# Estimates from a network trained on simulations for known or invented materials (not simulated directly)

P4/nmm SrTiN2(001) on Cmce Bi2TeO6(010), fit 2 by ML-r²SCAN+rVV10 (remark: this method failed a lab check) → interfacial work of separation 1.53 J/m²
P2/c MgWO4(010) on P63/mmc MoSe2(0001) by ML-r²SCAN+rVV10 (remark: this method failed a lab check) → interfacial work of separation 0.35 J/m²
R-3m Sr3V2O8(01-12) on F-43m SiC(110), fit 3 by ML-r²SCAN+rVV10 (remark: this method failed a lab check) → interfacial work of separation 1.73 J/m²
AlSb(100) on KBrO3(11-20) by ML-r²SCAN+rVV10 (remark: this method failed a lab check) → interfacial work of separation 1.17 J/m²
trigonal Si3N4(10-10) on LaCuOS(101) by ML-r²SCAN+rVV10 (remark: this method failed a lab check) → interfacial work of separation 1.96 J/m²
Ca(100) on YSi(111) by ML-r²SCAN+rVV10 (remark: this method failed a lab check) → interfacial work of separation 1.33 J/m²
LiCl(100) on TaNi2(112) by ML-r²SCAN+rVV10 (remark: this method failed a lab check) → interfacial work of separation 1.00 J/m²
R-3m NaInS2(10-14) on Pca21 ZrO2(110) by ML-r²SCAN+rVV10 (remark: this method failed a lab check) → interfacial work of separation 1.08 J/m²
Te3SeO8(001) on GaAs(110) by ML-r²SCAN+rVV10 (remark: this method failed a lab check) → interfacial work of separation 0.25 J/m²
SrCuAs(10-10) on zinc-blende InN(100) by ML-r²SCAN+rVV10 (remark: this method failed a lab check) → interfacial work of separation 1.94 J/m²
VN(100) on rhombohedral Al2O3(01-12) by ML-r²SCAN+rVV10 (remark: this method failed a lab check) → interfacial work of separation 1.53 J/m²
ZrPtGe(001) on Ca2Sn(001) by ML-r²SCAN+rVV10 (remark: this method failed a lab check) → interfacial work of separation 2.13 J/m²
I-42d CuBS2(101) on Pnma NiSi(001) by ML-r²SCAN+rVV10 (remark: this method failed a lab check) → interfacial work of separation 1.76 J/m²
ScB12(110) on BaO(100) by ML-r²SCAN+rVV10 (remark: this method failed a lab check) → interfacial work of separation 1.93 J/m²
NiSi(111) on Li2CeN2(0001) by ML-r²SCAN+rVV10 (remark: this method failed a lab check) → interfacial work of separation 1.98 J/m²
I4/mmm Pt2Si(112) on P3121 Se(10-10) by ML-r²SCAN+rVV10 (remark: this method failed a lab check) → interfacial work of separation 1.07 J/m²